Learned estimates of DFT results for possibly hypothetical materials.

Within ML-DFT-r2SCAN, rhombohedral Mg4FeS5 in No. 166 is found to have a K0 of 83 GPa.

monoclinic PrNdW2N6 in No. 11 was studied in ML-r2SCANh (remark: without LO-TO splitting), where its highest phonon wavenumber at q = 0 (without LO–TO splitting) equals 1034 cm⁻¹.

β-Al0.25In0.5Ga1.25O3/β-Al0.75Ga1.25O3 grown on β-Ga2O3(001) was studied in an ML model of a dielectric-dependent hybrid with spin–orbit coupling (remark: this method failed a lab check), where its VBO (β-Al0.25In0.5Ga1.25O3 relative to β-Al0.75Ga1.25O3) equals 0.24 eV.

A neutral Te vacancy in AlTaTe4 in C2/m (Te-rich) was studied in ML-r2SCAN+U, where its formation energy equals 1.42 eV.

Within ML-DFT-r2SCAN, the (111) face of tetragonal Ba2Li4Ag4Ge7 in No. 139 is found to have a work function of 3.30 eV.

Within ML-r2SCAN+rVV10 with HSE06 band edges, Fm-3m MgO(100) on Pnma SrZnO2(100) is found to have a VBO (MgO relative to SrZnO2) of -0.98 eV.

The (311) face of cubic Mg2TiTe4 in No. 227 (from the bulk band edges) was studied in ML-DFT-r2SCAN, where its ionization energy equals 5.60 eV.

Within ML-DFT-r2SCAN, the (111) face of triclinic Ag3Zn2In2 in No. 2 is found to have a surface energy per unit area of 0.65 J m-2.

Within ML-DFT-HSE06, orthorhombic LiAu2Se3 in No. 29 is found to have a predicted electronic band gap of 0.09 eV.

Within ML-DFT-r2SCAN, Al in Ta at 600 K is found to have a ΔG_seg at grain boundaries of -0.62 eV.

PbZrO3(001) (Pbam) covered by Mg2GeO4(110) (Fd-3m) was studied in ML-r2SCAN+rVV10 with HSE06 band edges, where its VBO (Mg2GeO4 relative to PbZrO3) equals -1.61 eV.

Within ML-DFT-r2SCAN, La5Au4Pd in P4/mmm is found to have a rigidity modulus of 19.2 GPa.

Within ML-HSE06 with spin-orbit coupling where it matters, over all directions, monoclinic Zr2OSe3 in No. 11 is found to have an effective mass of electrons of 0.84 m₀.

Within an ML model of a dielectric-dependent hybrid with spin–orbit coupling, CaZrO3/AgTa0.25Nb0.75O3 on Ba0.5Pb0.5TiO3(001) (remark: this method failed a lab check) is found to have a VBO (CaZrO3 relative to AgTa0.25Nb0.75O3) of -1.17 eV.

Ag(001) deposited on YAlO3(001) was studied in ML-r2SCAN+rVV10 (remark: this method failed a lab check), where its ideal work of separation (W_sep) equals 0.90 J m-2.

The (001) face of monoclinic SrMg11Pt in No. 12 was studied in ML-DFT-r2SCAN, where its work function equals 3.32 eV.

the interface between HfRh and c-BN(001) was studied in ML-r2SCAN with HSE06 band edges (remark: this method failed a lab check), where its Schottky barrier to the conduction band equals 3.21 eV.

rhombohedral AgBGeO4 in No. 161 was studied in ML-DFT-r2SCAN, where its total (electronic + ionic) dielectric constant equals 5.89.

rhenium in tantalum at 450 K was studied in ML-DFT-r2SCAN, where its ΔG_seg at grain boundaries equals -0.17 eV.

Within ML-r2SCAN and r2SCAN+rVV10, MgSb2Te4 in C2/m is found to have an ion-clamped dielectric constant of 15.9.

The (010) face of monoclinic B4Se in No. 9 was studied in ML-DFT-r2SCAN, where its ionization energy equals 5.32 eV.

Within ML-DFT-HSE06, Al_Zn in monoclinic ZnBe2Se3 in No. 9 (remark: further charges may be stable) is found to have a transition level ε(+/0) measured from the VBM of 3.28 eV.

CdIn2SnP4 in I-42m was studied in ML-DFT-r2SCAN, where its rigidity modulus equals 32.9 GPa.

a-Ge–Si–Te–Se (4 at.% Ge, 48 at.% Si, 18 at.% Te and 30 at.% Se) was studied in ML-r2SCAN+rVV10 (remark: a learned potential made the glass), where its elastic modulus equals 31.6 GPa.

Within ML-DFT-r2SCAN, the (001) face of triclinic CsRbTiGe3O9 in No. 2 is found to have a surface energy per unit area of 0.36 J m-2.

Within ML-DFT-r2SCAN, V_N[0] in orthorhombic BaCrN3 in No. 63 (in the nitrogen-rich limit) is found to have a formation energy of 1.07 eV.

tellurium in copper at 800 K was studied in ML-DFT-r2SCAN, where its ΔG_seg at grain boundaries equals -0.92 eV.

Within ML-r2SCAN+rVV10 with HSE06 band edges, Cu2ZnSnS4(100) (I-4) covered by HfO2(100) (Pca2_1) is found to have a VBO (HfO2 relative to Cu2ZnSnS4) of -3.04 eV.

Within ML-DFT-r2SCAN, CePrTi4Al20V20 in I-4m2 (remark: 4f levels left out) is found to have a predicted electronic band gap of 0.00 eV.

Within ML-DFT-r2SCAN, monoclinic ZnNiFeGaO5 in No. 6 is found to have a K0 of 185 GPa.

The (30-2) face of monoclinic Nb2Mn3Ge4 in No. 14 was studied in ML-DFT-r2SCAN, where its work function equals 4.34 eV.

Within ML-DFT-r2SCAN, the (310) face of cubic ScZn3O4 in No. 223 is found to have an adsorption energy E_ads of H at the r2SCAN level of -0.47 eV.